Estimates, from a fitted model

For each compound: ML-estimated C_11 [GPa]; ML-estimated thermal conductivity λ [W/(m K)]; ML-estimated Hill shear modulus [GPa]
Co$_{0.92}$Fe$_{0.08}$ | 249 80 78
La$_{2}$ZrTiO$_{7}$ | 284 1.4 80
TiIn$_{2}$TeO$_{8}$ | 263 5.9 80
ScFe$_{2}$Ge$_{2}$ | 187 6.9 56
Gd$_{2}$Hg$_{3}$In$_{6}$S$_{12}$Se$_{3}$ | 80 1.0 20.4
RuBi$_{3}$ | 102 3.4 22.6
Re$_{0.99}$Co$_{0.01}$ (P6$_{3}$/mmc, #194) | 609 46 176
Hf$_{0.8}$Zr$_{0.2}$C$_{0.94}$ | 494 33 186
Fe$_{3}$Ir | 227 31 79
Sr$_{2}$YSi$_{2}$Ni$_{2}$N$_{2}$ | 176 14 56
Cs$_{2}$AgBiF$_{6}$ | 73 0.57 15.3
Fe$_{0.74}$Ni$_{0.26}$ | 159 68 60